Surrogate-model predictions

{"formula": "ThN (111) [Fm-3m] on Sc2C (01-11) [P-3m1]", "xc": "surrogate r2SCAN+rVV10", "work of separation W_sep [J/m2]": 2.2}
{"formula": "Sr2Nb2O7 (010) [Cmc21] on PrSF (001) [P4/nmm]", "xc": "surrogate r2SCAN+rVV10", "work of separation W_sep [J/m2]": 0.8}
{"formula": "Pm-3m SrTiO3(100) on Fm-3m SnTe(100)", "xc": "surrogate r2SCAN+rVV10", "work of separation W_sep [J/m2]": 0.6}
{"formula": "TaB2 (10-11) [P6/mmm] on Mo2GaC (10-12) [P63/mmc]", "xc": "surrogate r2SCAN+rVV10", "work of separation W_sep [J/m2]": 2.7}